Machine-learning estimates, not calculations

HoAs(100)/NiS(11-20) interface; surrogate r²SCAN+rVV10; work of interfacial separation 1.43 J/m2
P42/n Hf3Ge(100) on P-43m Cu3TaS4(100); surrogate r²SCAN+rVV10 (remark: this method failed a lab check: work of separation); work of interfacial separation 2.43 J/m2
P3121 BiPO4(0001) on Fd-3m Si(111); surrogate r²SCAN+rVV10; work of interfacial separation 1.89 J/m2
Cs2PbCl6(100)/K2PtCl4(001) interface; surrogate r²SCAN+rVV10; work of interfacial separation 0.48 J/m2
Zr3GeO8(001)/PtS(101) interface; surrogate r²SCAN+rVV10; work of interfacial separation 1.03 J/m2
Im-3m Li(110) on P-6m2 WC(10-11); surrogate r²SCAN+rVV10; work of interfacial separation 2.14 J/m2
Ba2SnO4(001)/wurtzite CuI(10-10) interface; surrogate r²SCAN+rVV10; work of interfacial separation 0.58 J/m2
CaZn2As2(0001)/RbN3(100) interface; surrogate r²SCAN+rVV10; work of interfacial separation 0.5 J/m2